Estimates from a network trained on simulations for materials that may not exist (not calculations):

ML-r²SCAN+rVV10 gives P42/mnm GeO2(100) on P-3m1 Pd3P2S8(0001) (remark: this method failed a lab check) a work of separation of 0.1 J/m². ML-HSE06+SOC gives In0.375Al0.1875Ga0.4375As/CdSe on InP(110) (remark: this method failed a lab check) an electron barrier from the first layer into the second of -0.2 eV. ML-r²SCAN, quasi-harmonic to first order gives CaIr2Be3 (P6/mmm) a mean linear thermal expansion at 300 K by r2SCAN of 9 10⁻⁶/K. ML-r²SCAN+rVV10 with HSE06 band edges predicts that Fm-3m LiCl(100) on Fd-3m Ge(110) has a valence offset (film less substrate) of -3.5 eV.